Estimates, from a fitted model

# ML-estimated resistivity ρ [μΩ-cm]
Bi2Ti [P6/mmm] = 100
Au₃Si₁₀Y₁₆ = 120
Co₀.₉Pt₀.₁Te₁.₇₇ = 90
Re3Pb2O9 = 280
Se₄SnY₅ = 51
CsEu(FeP)4 = 140
NdPPt₃ = 79
Mo₀.₈Nb₀.₂ = 6.8